Estimated by a model fitted to DFT

formula  theory  remark  result
YPt3(110) [Pm-3m]/MgAl2O4(110) [Fd-3m]  ML-estimated r²SCAN+rVV10  this method failed a lab check: work of separation  interface separation energy 1.8 J m-2
Ba3P14(010) [P21/c]/KBr(100) [Fm-3m]  ML-estimated r²SCAN+rVV10  -  interface separation energy 0.2 J m-2
ZnAl2Se4(001) [I-4]/Sr2ZnN2(001) [I4/mmm]  ML-estimated r²SCAN+rVV10  -  interface separation energy 1.51 J m-2
Ni2Si(100) [Pnma]/Ni3C(11-23) [R-3c]  ML-estimated r²SCAN+rVV10  -  interface separation energy 3.9 J m-2
CuPd(110) on SrMoO4(112) (scheelite structure)  ML-estimated r²SCAN+rVV10  this method failed a lab check: a work of adhesion's change between two substrates  work of interfacial separation per unit area 0.8 J m-2
R32 Ni3Se2(01-12) on R-3m PdCoO2(01-12)  ML-estimated r²SCAN+rVV10  -  interface separation energy 1.1 J m-2
Pm-3m LaPd3(110) on Pm-3m LuPd(110)  ML-estimated r²SCAN+rVV10  -  interface separation energy 3.39 J m-2
Li3TaO4(001) [C2/c]/AgAlSe2(101) [I-42d]  ML-estimated r²SCAN+rVV10  -  interface separation energy 0.9 J m-2
Fm-3m NdSe(100) on P63/mmc Ti2GaC(0001)  ML-estimated r²SCAN+rVV10  -  interface separation energy 2.24 J m-2
Co2MnSi(110) [Fm-3m]/Si3N4(10-10) [P31c]  ML-estimated r²SCAN+rVV10  this method failed a lab check: work of separation  interface separation energy 2.21 J m-2
Pb(111) coating on HfO2(001) (tetragonal zirconia type)  ML-estimated r²SCAN+rVV10  this method failed a lab check: a work of adhesion's change between two substrates  work of interfacial separation per unit area 0.45 J m-2
Tl(0001) coating on lithium niobate-type LiNbO3(11−20)  ML-estimated r²SCAN+rVV10  this method failed a lab check: a work of adhesion's change between two substrates  work of interfacial separation per unit area 0.41 J m-2
P63/mmc Pm(0001) on P63/mmc Al5C3N(0001)  ML-estimated r²SCAN+rVV10  this method failed a lab check: work of separation  interface separation energy 1.75 J m-2
AgMg(110) coating on Ti-terminated 211 MAX-type Ti2SnC(0001)  ML-estimated r²SCAN+rVV10  this method has passed no lab check, and failed one on pairs that react  work of interfacial separation per unit area 2.95 J m-2
V2C(110) [Pbcn]/Ba2ZrS4(001) [I4/mmm]  ML-estimated r²SCAN+rVV10  this method failed a lab check: work of separation  interface separation energy 1.8 J m-2
NiGe(001) [Pnma]/TaO2(101) [P42/mnm]  ML-estimated r²SCAN+rVV10  -  interface separation energy 1.62 J m-2